Task: estimate the ML-HSE06 result for CsSr₂I₅ (cesium strontium iodide) (Immm).
Answer: predicted band-gap energy 4.28 eV

Q: What does ML-r²SCAN+rVV10 give for melt-quenched amorphous Ti-doped SiO2 (13 cation % Ti) (remark: a learned potential made the glass)?
A: The dens. is 2.32 g cm⁻³.

Task: estimate the ML-r²SCAN+rVV10 result for Sr7Ca5Ge6Bi3As4 (C2/m).
Answer: formation energy -0.98 eV atom⁻¹

Task: estimate the ML-r2SCAN result for Pt₆Zn₂B (platinum zinc boride) (Fm-3m).
Answer: Drude plasma frequency 4.04 eV

Task: estimate the ML-r²SCAN+U and HSE06 result for RbCrP2O7 (P21/c).
Answer: static dielectric constant ε_0 6.7

Q: What does ML-r²SCAN+rVV10 give for PtOBr₂ (Immm)?
A: The m_e* is 0.43 m_0.

Q: What does ML-r²SCAN+rVV10 give for the Co-terminated CoSi(111)/Sn(100) interface (remark: this method failed a lab check)?
A: The ideal work of separation (W_sep) is 1.98 J/m^2.

Q: What does ML-r2SCAN give for Hf14Ti4Ag7AuC10 (Pmm2)?
A: The shear modulus G is 81 GPa.

Q: What does ML-r²SCAN+rVV10 give for K₂Te₂RuS₄ (P2₁3)?
A: The shear modulus G is 10.9 GPa.

Task: estimate the ML-HSE06 result for K₃PS₄ (Cmc2₁).
Answer: optical dielectric constant 3.31

Task: estimate the ML-RPBE result for a (0001)-oriented surface of Au-Hg compound Au₃Hg (P6₃/mmc).
Answer: N adsorption energy (RPBE) 2.62 eV

Task: estimate the ML-r²SCANh result for Er₃La₅O₁₂ (erbium lanthanum oxide) (Ia-3d).
Answer: static dielectric constant ε_0 17.0